Within ML-HSE06 + SOC, In0.5Al0.125Ga0.375P/GaAs0.5P0.5 on GaAs(001) (remark: this method failed a lab check) is found to have a conduction band lineup (GaAs₀.₅P₀.₅ measured from In₀.₅Al₀.₁₂₅Ga₀.₃₇₅P) of 0.02 eV. non-crystalline Cr-C-H (17 at.% C and 15 at.% H, balance Cr, mass density 1.937 g cm⁻³) was studied in ML-r2SCAN+rVV10 (remark: a learned potential made the glass), where its formation energy relative to the pure elements equals 0.42 eV per atom. GaSb₀.₄₃₇₅As₀.₅₆₂₅/ZnSe₀.₅S₀.₅ grown on GaP(001) was studied in ML-HSE06 + SOC (remark: this method failed a lab check), where its valence band lineup (GaAs₀.₅₆₂₅Sb₀.₄₃₇₅ measured from ZnS₀.₅Se₀.₅) equals 1.90 eV. Ba₄O₁₂Re₂Sn (R-3m) was studied in ML-HSE06 hybrid DFT, where its optical permittivity ε_opt equals 5.23. Within ML-r2SCAN meta-GGA, the Bi₃Hf/a-SiO₂ interface (remark: a learned potential made the glass; this method failed a lab check) is found to have an effective workfunction Φ_eff of 4.08 eV. the La₂PbSb₂Sr₃ (001) surface (P4/nmm) was studied in ML-r2SCAN+rVV10, where its vacuum work function equals 2.64 eV. An oxygen interstitial in LaO₆Tl₃ (C2/c) was studied in ML-r2SCAN with HSE06 band edges (remark: further charges may be stable), where its (0/-) thermodynamic transition level above the valence band edge equals 1.47 eV. Within ML-r2SCANh, ZnTiSO6 (P-421m) is found to have an optical permittivity ε_opt of 4.09.